Task: estimate the ML-r²SCAN+rVV10 with HSE06 band edges result for V(110) on C(001) (diamond structure).
Answer: Schottky barrier to the conduction band 4.1 eV

Q: What does ML-r²SCAN+rVV10 with HSE06 band edges give for V(110) on BeAl2O4(101) (olivine structure)?
A: The Schottky barrier to the conduction band is 3.8 eV.

Q: What does ML-r²SCAN+rVV10 with HSE06 band edges give for CuAu(101) on NaF(001) (rock salt structure)?
A: The Schottky barrier to the conduction band is 4.4 eV.

Q: What does ML-r²SCAN+rVV10 with HSE06 band edges give for the rhodium(111)/alumina(0001) (corundum structure) interface?
A: The Schottky barrier to the conduction band is 5.7 eV.

Task: estimate the ML-r²SCAN+rVV10 with HSE06 band edges result for the nickel monoaluminide (110)/La-terminated lanthanum oxyorthosilicate (010) (X1 oxyorthosilicate structure) interface.
Answer: Schottky barrier to the conduction band 2.2 eV

Q: What does ML-r²SCAN+rVV10 with HSE06 band edges give for AgMg(110) on Sr-ended SrSnO3(010) (orthorhombic perovskite structure)?
A: The Schottky barrier to the conduction band is 0.2 eV.

Task: estimate the ML-r²SCAN+rVV10 with HSE06 band edges result for Pb(001) on NaTaO3(010) (orthorhombic perovskite structure).
Answer: Schottky barrier to the conduction band 0.6 eV

Q: What does ML-r²SCAN+rVV10 with HSE06 band edges give for the iridium(001)/barium fluoride (110) (fluorite structure) interface?
A: The Schottky barrier to the conduction band is 4.3 eV.